# Predictions of a model fitted to DFT for possibly hypothetical materials (not calculations)

ML-r2SCAN meta-GGA predicts that zirconium vanadium sulfide (ZrV3S6) (space group P6322, no. 182) has an interband imaginary permittivity ε″ at 0.5 eV of 7.
ML-r2SCAN+rVV10 predicts that intermetallic CdInBi (space group F-43m, no. 216) has an interband imaginary permittivity ε″ at 1.5 eV of 38.
ML-r2SCAN meta-GGA predicts that Fe5Sn18Ge3Ir10 (space group P21, no. 4) has a bulk modulus (K) of 125 GPa.
ML-r2SCAN shifted to the HSE06 gap predicts that NbBr2Cl2 (space group Immm, no. 71) has a photon energy hν at the 1 per micron onset of direct absorption of 2.5 eV.